Surrogate-model predictions

- HfO2 in P21/c, N_i with charge -3, monoclinic: ML-estimated r2SCAN migration barrier 2.35 eV
- cubic SiC in F4̄3m, migration of the vanadium interstitial, 3C, q=+1: surrogate HSE06 migration barrier 2.79 eV